compound	symmetry	method	high-frequency relative permittivity
tetragonal ordered Ba0.75Sr0.25TcSe3	P41212, #92	ML-hybrid DFT (HSE06)	9.2
BiScO<sub>4</sub>	No. 13	ML-hybrid DFT (HSE06)	4.83
SrZrTiO<sub>5</sub>	No. 35	ML-PBE0	4.04
MgZnMoO<sub>4</sub>	No. 74	ML-r2SCAN+U and HSE06	4.39
GdLuO<sub>3</sub>	No. 58	ML-r2SCANh	3.97
ordered YCsSe<sub>1.5</sub>S<sub>0.5</sub>	No. 2	ML-hybrid DFT (HSE06)	4.69
TiSnO<sub>4</sub>	No. 7	ML-B3LYP	4.77
SnCeF<sub>6</sub>	No. 12	ML-hybrid DFT (HSE06)	3.06